Learned estimates of DFT results for known or invented materials (not calculations).

Crystal  Symmetry  Functional  Elastic constant (C66) [GPa]
ZnIn3Sc2  Cm, no. 8  ML-DFT (r2SCAN)  43.9
ZrNi2Sr2Se5  C2/m, no. 12  ML-DFT (r2SCAN)  29.6
Al6Sc6As3CO5  P4/mmm, no. 123  ML-DFT (r2SCAN)  93.8
Ba2CaRhSn  P4/mmm  ML-DFT (r2SCAN)  14.1
Ti4Ge5Al2  P2/m  ML-DFT (r2SCAN)  90.2
Ni3Cu3Tl4Se8  P21/m, no. 11  ML-r2SCAN+rVV10  15.7
Ba4AsTeS2  P2/m, no. 10  ML-r2SCAN+rVV10  20.9
CoScB  P4/nmm, no. 129  ML-r2SCAN+rVV10  163.9
Rh2AlTi3  P4/mmm, no. 123  ML-DFT (r2SCAN)  61.5
VIn2SrO6  P1, no. 1  ML-r2SCAN+U  67.9
Cu2Mg2Ge  C2/c, no. 15  ML-DFT (r2SCAN)  35.2
AuNb2S4  Imm2  ML-DFT (r2SCAN)  28.4
Sr3Sc6InCo6Si5O  P1  ML-DFT (r2SCAN)  58.3
ZrPt2Ta  Immm, no. 71  ML-DFT (r2SCAN)  119.2
C12H10N2BiO4  P2/c, no. 13  ML-r2SCAN+rVV10  6.9
RhAg2Sr3  P4/mmm, no. 123  ML-DFT (r2SCAN)  17.9
NbRuMn2O8  Cmmm, no. 65  ML-r2SCAN+U  32.0
In4CoSr  Pmma, no. 51  ML-DFT (r2SCAN)  49.0
NiIr5  Cmmm, no. 65  ML-DFT (r2SCAN)  221.2
Li3Sb17S27  P1, no. 1  ML-r2SCAN+rVV10  15.8
SiNiIn2  Cmcm  ML-DFT (r2SCAN)  33.2
VTa3Ba8C7O21  P-1, no. 2  ML-r2SCAN+U  43.8
BiGa2Cd  P4/mmm, no. 123  ML-DFT (r2SCAN)  5.9
AgIr2As  Cmcm, no. 63  ML-DFT (r2SCAN)  48.2